Predictions of a model fitted to DFT for real and hypothetical materials:

Crystal; Symmetry; System; Theory; Remark; Result
amorphous Ti0.9Lu0.1O1.95 on monolayer MoTe2; -; -; ML-r2SCAN with hybrid band edges; "a learned potential made the glass; this method failed a lab check"; conduction band discontinuity (barrier for electrons) 0.00 eV
BaPd₃Ge (barium palladium germanide); #129; single Pd ↔ Ge site swap, charge: 0; ML-DFT (r2SCAN); -; site-exchange energy for two neighboring atoms 1.68 eV
HfZrN₂IBr; #3; nitrogen-site vacancy (VN); ML-r2SCAN with HSE06 band edges; further charges may be stable; trap level E_t − E_v (0/+) 2.32 eV
β-Al₀.₅In₀.₂₅Ga₁.₂₅O₃–β-Al₁.₅In₀.₂₅Ga₀.₂₅O₃ heterointerface on β-Ga₂O₃(010); -; -; an ML model of a dielectric-dependent hybrid with spin–orbit coupling; this method failed a lab check; valence band offset E_v(first layer) − E_v(second layer) 0.29 eV
KMnBr3; Pnma; (101) surface; ML-r2SCAN+rVV10; -; valence band maximum below the vacuum level 6.02 eV
Sr₂P₂O₇; #12; -; ML-DFT (r2SCAN); -; predicted bandgap 5.51 eV
Pm-3n V3Sb(110) on Pnma YCuS2(100); -; -; ML-r2SCAN+rVV10 with HSE06 band edges; this method failed a lab check; electron injection barrier 0.78 eV
Pt₃S₄ (platinum sulfide); #166; (0001) surface; ML-RPBE; -; RPBE adsorption energy of OOH 4.36 eV